Values estimated by a neural network for possibly hypothetical materials (not calculations).

orthorhombic PtSi(011)/hexagonal AlN(11-20) stack, coincidence cell 3 | ML-r²SCAN+rVV10 with HSE06 band edges (remark: this method failed a lab check) | Ec − EF at the interface: 2.68 eV
4H-SiC(0001) with a V3Sn overlayer | ML-r²SCAN with HSE06 band edges (remark: this method failed a lab check) | Ec − EF at the interface: 0.88 eV
cubic Ba3Sc in No. 221 | ML-r2SCAN | heat of formation: 0.15 eV/atom
Al2AsP in I-42d | ML-r²SCAN+rVV10 | B0: 85 GPa
amorphous Sn72Mg14In10Ga4 oxide | ML-r²SCAN+rVV10 (remark: a learned potential made the glass) | E-modulus: 128 GPa
amorphous germanium-silicon-antimony-selenium (10 at.% Ge, 6 at.% Si, 23 at.% Sb and 61 at.% Se) | ML-r²SCAN+D3 (remark: a learned potential made the glass) | estimated bandgap without tail states: 1.74 eV
monoclinic Ag2CdSiSe3S in No. 8, Mo-on-S substitution | an ML model of the study of a defect (r²SCAN+rVV10, against HSE06's band edges) (remark: further charges may be stable) | ΔHf of the defect at EF = E_VBM + Eg/2 in its most favorable growth limit: 3.71 eV
rhombohedral calcium stannate (01-12) surface in No. 148, from the bulk band edges | ML-HSE06 | IP: 6.77 eV